# Estimates from a network trained on simulations for possibly hypothetical materials (not calculations)

Ag2NiF4 in Pbam, (110) surface by ML-r2SCAN meta-GGA => surface energy γ 0.57 J/m2
Mo10Re3Al in P4/mmm by ML-r2SCAN meta-GGA => G-modulus 127 GPa
CdSbSeS in P-3m1, (0001) surface by an ML model of the study of adsorption in HSE06 (starting from r2SCAN's structures) => ΔE_ads(CO) at the HSE06 level 0.02 eV
Fm-3m NaCl(100) on Pmn21 Cu2CdSiS4(010) by ML-r2SCAN+rVV10 with HSE06 band edges => VBM of NaCl relative to Cu2CdSiS4 -2.22 eV
AuSb2Te3Cl in P21/m, (210)-oriented surface by ML-RPBE => OH adsorption energy using the revised PBE functional of Hammer, Hansen and Nørskov 0.65 eV
Al0.9375Ga0.0625As0.3125P0.6875/Al0.0625Ga0.9375P0.9375Sb0.0625 heterojunction on In0.6875Al0.3125P(001) by ML-HSE06 with spin–orbit coupling (remark: this method failed a lab check) => VBM of Al0.9375Ga0.0625As0.3125P0.6875 relative to Al0.0625Ga0.9375P0.9375Sb0.0625 -0.54 eV
Hg0.0625Cd0.375Mg0.5625S/Ge0.6875Si0.3125 heterojunction on Cd0.4375Mg0.5625S(001) by ML-HSE06 with spin–orbit coupling (remark: this method failed a lab check) => VBM of Hg0.0625Cd0.375Mg0.5625S relative to Si0.3125Ge0.6875 -2.09 eV
BaNb3O8 in P-3m1 by ML-r2SCAN+rVV10 => formation enthalpy -2.98 eV atom⁻¹